compound	space group	functional	predicted energy band gap [eV]
ordered CuPdCd0.5Zn1.5	P4/mmm	ML-HSE06 hybrid DFT	0.00